ML estimates for known or invented materials:

1. C6H12N2NiO6 (No. 4): ML-r2SCAN+U static permittivity 4.30
2. Mg5GaP2Pd14 (P4/mmm), (112) surface: ML-r²SCAN surface energy 1.40 J/m²
3. In2Zn3Te6 (No. 5), point defect Zn_Te: ML-HSE06 (remark: further charges may be stable) transition level above valence band (+1/0) 0.72 eV
4. W2MnB2 (Immm): ML-r²SCAN resistivity at 300 K 24.8 μΩ cm
5. amorphous SiO2/HfO2 stack with an oxide layer whose cations are 75% cerium and 25% yttrium: ML-r²SCAN (remark: a learned potential made the glass; this method failed a lab check; the HfO2 is largely crystalline) threshold shift -0.459 V
6. I-43d Y2C3(110) on P63/mmc MoSe2(0001): ML-r2SCAN+rVV10 (remark: this method failed a lab check) work of separation 1.04 J/m²
7. Au3Zn/GaN(000-1) interface: ML-r2SCAN with HSE06 band edges (remark: this method failed a lab check) electron barrier 1.82 eV
8. Ti (P63/mmc), dilute La solute: ML-r²SCAN heat of solution from its element 1.86 eV
9. NdZn(110)/SnF4(001) contact: ML-r2SCAN+rVV10 with HSE06 band edges (remark: this method failed a lab check; 4f levels left out) electron barrier -0.09 eV
10. In2SnIrAl4 (No. 187): ML-r²SCAN bulk modulus 86 GPa
11. LiBa18N6Se5O18(10-10) surface (No. 143): ML-r²SCAN surface energy 0.54 J/m²
12. amorphous zirconium tungsten oxide (Zr0.74W0.26O2.26): ML-r2SCAN+rVV10 (remark: a learned potential made the glass) formation energy -3.20 eV/atom
13. SiZnO3 on an InAs substrate: ML-r2SCAN with hybrid band edges (remark: a learned potential made the glass; this method failed a lab check) electron barrier 2.98 eV
14. Pd2Hg2CuAl3Mg4S12 (No. 4), point defect Co_Cu: ML-r2SCAN+rVV10 with HSE06 band edges (remark: further charges may be stable) transition level above valence band (0/-1) 2.15 eV
15. Ni (Im-3m), dilute Ti solute: ML-r²SCAN heat of solution from its element -1.52 eV
16. Nb4Ba2O7(101) surface (No. 123): ML-r²SCAN surface energy 1.42 J/m²
17. Ga impurity in Cu at T = 550 K: ML-r²SCAN free energy of segregation to grain boundaries -0.23 eV
18. MgAg2SiSe3S (No. 8), point defect N_S: ML-DD-RSH-CAM (remark: further charges may be stable) transition level above valence band (0/-1) 0.46 eV
19. amorphous IGZO (Ga:Zn:In = 42:40:18): ML-r2SCAN+rVV10 (remark: a learned potential made the glass) density 5.66 g/cm³
20. Mg3CaO4(211) surface (No. 221): ML-r²SCAN surface energy 1.17 J/m²
21. C12H12CuN2O6S (C2/c): ML-r2SCAN+rVV10 mean electron mass 18.3 electron masses
22. interface of BaSnO3 with LaAl0.5Sc0.5O3, (001) orientation, at the in-plane lattice constant of Ba0.5Pb0.5SnO3: an ML model of a dielectric-dependent hybrid+SOC (remark: this method failed a lab check) hole barrier from the first layer into the second -0.56 eV
23. ordered InSb0.125P0.875 (No. 137): ML-r2SCAN+rVV10 hole mass 0.48 m_e
24. Ni4GeO6 (R3): ML-HSE06 predicted band gap 4.00 eV